Estimates for ideal, clean interfaces

P4/nmm CaHBr(001) on Pnnm InS(010) | ML-predicted r2SCAN+rVV10 | work of separation: 0.3 J/m²
Cmc21 MoP2(111) on Fm-3m HoS(100) | ML-predicted r2SCAN+rVV10 | work of separation: 1.6 J/m²